{"formula": "orthorhombic KHF2", "sg": "Pnnm", "case": "(001) surface plane, from the bulk band edges", "xc": "ML-r2SCAN meta-GGA", "ionization potential (IP) [eV]": 8.01}
{"formula": "CaZnF4(112) covered by CoSi(110)", "xc": "ML-r²SCAN+rVV10 with HSE06 band edges", "remark": "this method failed a lab check", "n-type Schottky barrier height [eV]": 2.21}